A machine-learned model estimated all of the following values to approximate the stated functional; they are not calculations or measurements. Some random noise has been added.

Note that the surrogate r2SCAN dopant segregation energy (best interface site relative to the semiconductor interior, negative if the interface is preferred) for a single Sc interstitial at the interface of Ge(001) with an overlayer of MoSi2 (MoSi2 type) (remark: an idealized interface) is about -2.90 eV.
Modelling an interface between Yb3Si5 and SiGe(001) containing the As_Si substitutional defect (remark: an idealized interface) with surrogate r2SCAN, one finds that the segregation energy (negative when the best interface site is more stable than a site inside the semiconductor) is -1.60 eV.
In the case of the W_i defect at the Si(110) face beneath a layer of Au (remark: an idealized interface), the segregation energy per dopant atom from surrogate r2SCAN is -1.6 eV.
System: W at an interstitial site at the interface that Si(001) forms with WSi2 (remark: an idealized interface); functional: surrogate r2SCAN; segregation energy (negative when the best interface site is more stable than a site inside the semiconductor): -2.98 eV.
In this work, the solute segregation energy (energy with the dopant at its preferred interface site less that with it in the semiconductor) for a substitutional B atom at the boundary between Ge(001) and a film of NiSi (MnP type) (remark: an idealized interface) at the surrogate r2SCAN level is -0.3 eV.
For the Co interstitial located at the Ge(001)/amorphous Sc0.9Si0.1O1.55 boundary (remark: an idealized interface; a learned potential made the glass), surrogate r2SCAN gives the interface segregation energy as -1.4 eV.
The short answer is that the surrogate r2SCAN interface segregation energy for an interface between Rh (fcc) and SiGe(001) containing the As-on-Si substitution (remark: an idealized interface) is about -1.2 eV.
If you need the segregation energy per dopant atom for a single Hf interstitial at the buried interface of Ca5Si3-covered Ge(001) (remark: an idealized interface), surrogate r2SCAN gives about -3.2 eV.
According to surrogate r2SCAN, the dopant segregation energy for the In/Ge(111) interface with the Na interstitial (remark: an idealized interface) equals -1.2 eV.
Modelling the Sc_i defect placed at the Ga-on-Si(001) interface (remark: an idealized interface) with surrogate r2SCAN, one finds that the bulk-to-interface segregation energy is about -2.6 eV.
With exchange and correlation described by surrogate r2SCAN, the interfacial segregation energy (energy at the preferred interface site, taking the semiconductor interior as zero) for an interstitial Zr atom at the LaZn/Si(001) interface (remark: an idealized interface) is -1.31 eV.
The short answer is that the surrogate r2SCAN interfacial dopant segregation energy for the Ge-on-Si substitution at the interface of Sn on Si(001) (remark: an idealized interface) is about -0.4 eV.
